Crystal & Space group & Theory & θ$_D$ [K] \\
\hline
AgSc$_2$Se$_4$ & Fd-3m & ML-r²SCAN & 174 \\